The numbers that follow are not calculations or measurements: all are machine-learned estimates of what the specified method would give. Some random noise has been added.

For a defect pair in BN (F-43m) with substitutional C on the B site next to an interstitial Nb atom, surrogate HSE06 gives the binding energy (energy released when two neutral defects form a neutral pair) as about 2.6 eV.
Modelling Pt(111)/andalusite-type Al2SiO5(101) with 6.6 atoms/nm² of S between film and substrate (remark: not checked against measurements) with surrogate r2SCAN, one finds that the work of separation is 0.2 J/m2.
For the dopant segregation energy of substitutional P on the Ge site at the boundary between Ge(001) and a film of La (remark: an idealized interface), surrogate r2SCAN yields -3.20 eV.
Modelling an interstitial Cl atom trapped by a dopant-vacancy complex of composition N4V in germanium (remark: all defects neutral) with surrogate HSE06, one finds that the interstitial-to-cluster binding energy is 2.84 eV.
In this work, the pair binding strength (energy by which the neutral pair lies below its separate neutral constituents) for the 1NN complex of one N atom in place of a host P atom with Pd at an interstitial site in GaP (F-43m) at the surrogate HSE06 level is 0.5 eV.
For reference, the surrogate r2SCAN+rVV10 relaxed film-substrate work of separation for the W(110)-on-B-ended HfB2(0001) (aluminium diboride structure) interface carrying a sheet density of 3.5e14 N atoms per cm² (remark: this method has passed no lab check, and failed one on pairs that react) is 4.0 J/m2.
The surrogate HSE06 result for the pair binding energy (neutral charge states, negative if unbound) of a single Sr atom replacing Zn directly beside an extra Ta atom between lattice sites in ZnTe is 0.74 eV.
Note that the surrogate r2SCAN relaxed work of separation for the Ag(111)/C49-type TiSi2(001) interface with P at 9.1 atoms per nm² (remark: not checked against measurements) is about 1.0 J/m².
